Machine-learning estimates for possibly hypothetical materials (not calculations).

When FrKZn2H6 (francium potassium zinc hydride) [#24] is calculated with ML-r²SCAN, the electron effective mass is 0.57 m_e. When Fr6Ti3I15Br2Cl [#122] is calculated with ML-r2SCAN+rVV10, the electron effective mass is 5.1 m_e. We ran ML-r2SCAN+rVV10 on Cs2TlAs [P21/m] and found that its electron effective mass is 0.63 m_e. We ran ML-r²SCAN on Na2SnTeO6 [P-31c] and found that its electron effective mass is 0.43 m_e. When RuC2O2F9 [#2] is calculated with ML-r2SCAN+rVV10, the electron effective mass is 40 m_e. We ran ML-r²SCAN on Sn3SiO4(PO4)2 [#19] and found that its electron effective mass is 1.47 m_e. When Cu2TiS3 (copper titanium sulfide) [#9] is calculated with ML-r²SCAN, the electron effective mass is 1.16 m_e. When C26H28CoN4O12 [#31] is calculated with ML-r2SCAN+rVV10, the electron effective mass is 10.4 m_e. When RaIn4Se7 (radium indium selenide) [#7] is calculated with ML-r²SCAN, the electron effective mass is 0.217 m_e. We ran ML-r2SCAN+rVV10 on ZnReO3F3 [Pmn21] and found that its electron effective mass is 7.3 m_e. We ran ML-r²SCAN on AgLaO2 (silver lanthanum oxide) [#83] and found that its electron effective mass is 0.93 m_e. When Sr3O2Br2 [#12] is calculated with ML-r2SCAN+rVV10, the electron effective mass is 0.42 m_e.